- Mg3Ga2AgPd9Pt4 (P2/m): ML-r2SCAN meta-GGA imaginary part of the interband dielectric function at 5 eV 5.31
- Tm2Cu2In (P4/mbm, no. 127): ML-r2SCAN meta-GGA imaginary part of the interband dielectric function at 5 eV 6.18